Properties predicted by machine learning for possibly hypothetical materials (not calculations)

ML-HSE06 run on Na2TcBr5Cl [I4mm] finished: predicted E_g = 2.5 eV
ML-HSE06 run on orthorhombic Sr3MoN4 [No. 31] finished: predicted E_g = 3.1 eV
ML-HSE06 run on tetragonal La9Y3In2Fe6N4 [No. 82] finished: predicted E_g = 0.0 eV
ML-GW (G₀W₀@r2SCAN) run on tetragonal CaCeP2 [No. 141] finished: predicted E_g = 1.2 eV
ML-HSE06 run on triclinic Sn(NH3)ICl [No. 2] finished: predicted E_g = 3.3 eV
ML-HSE06 run on tetragonal PaOMo [No. 129] finished: predicted E_g = 0.0 eV
ML-DD-r2SCANH with spin-orbit coupling run on tetragonal BaAg2Se2 [No. 139] finished: predicted E_g = 1.6 eV
ML-HSE06 run on Ba4Sr2Zn3Sb3O18 [R-3] finished: predicted E_g = 0.0 eV
ML-HSE06+D3 run on triclinic Y2Tl6In3Sb2I21 [No. 1] finished: predicted E_g = 2.1 eV
ML-HSE06 run on VGaCuSe4 [P1] finished: predicted E_g = 0.8 eV
ML-GW (G₀W₀@r2SCAN) run on K2CdSiTe4 [I-42m] finished: predicted E_g = 2.3 eV
ML-HSE06 run on orthorhombic Cs14Th14Ni3GeS40 [No. 25] finished: predicted E_g = 2.0 eV
ML-HSE06 run on tetragonal Ca2GeS3Cl [No. 129] finished: predicted E_g = 0.0 eV
ML-HSE06 run on trigonal RbMnUCl6 [No. 163] finished: predicted E_g = 3.2 eV
ML-HSE06 run on monoclinic GaAl2Sb3 [No. 9] finished: predicted E_g = 1.5 eV
ML-HSE06 run on monoclinic Na2ScGaSi4O12 [No. 5] finished: predicted E_g = 6.8 eV
ML-HSE06 run on C2H8CdN4O8Re2S2 [P-1] finished: predicted E_g = 4.1 eV
ML-HSE06 run on trigonal Ba3SnRu2O9 [No. 164] finished: predicted E_g = 0.1 eV
ML-HSE06 run on TbV4Se5 [R-3m] (remark: 4f levels left out) finished: predicted E_g = 1.7 eV
ML-HSE06 run on trigonal Mg35CuO36 [No. 156] finished: predicted E_g = 3.0 eV
ML-HSE06 run on monoclinic Ca4NF5 [No. 10] finished: predicted E_g = 3.5 eV
ML-HSE06 run on triclinic C4H16B5NO11 [No. 1] finished: predicted E_g = 7.4 eV
ML-HSE06 run on rhombohedral AlBi3TeO8 [No. 148] finished: predicted E_g = 3.2 eV
ML-GW (G₀W₀@r2SCAN) run on triclinic Sr3BiRhO6 [No. 2] finished: predicted E_g = 2.7 eV
ML-HSE06 run on K4Na2Ge6O15 [C2/c] finished: predicted E_g = 5.0 eV
ML-HSE06 run on tetragonal Ba4AlSb4 [No. 137] finished: predicted E_g = 0.0 eV
ML-HSE06 run on C12H11N3O7 [P-1] finished: predicted E_g = 3.2 eV
ML-GW (G₀W₀@r2SCAN) run on tetragonal YAcO4 [No. 98] finished: predicted E_g = 6.0 eV
ML-GW (G₀W₀@r2SCAN) run on tetragonal AgZn2GaS4 [No. 121] finished: predicted E_g = 2.9 eV
ML-HSE06 run on monoclinic potassium pyruvate (C3H3KO3) [No. 14] finished: predicted E_g = 5.3 eV
ML-HSE06 run on monoclinic CaMn2Po3IrO12 [No. 5] finished: predicted E_g = 1.0 eV
ML-G0W0 with spin-orbit coupling run on tetragonal MgZnGe2As4 [No. 82] finished: predicted E_g = 1.2 eV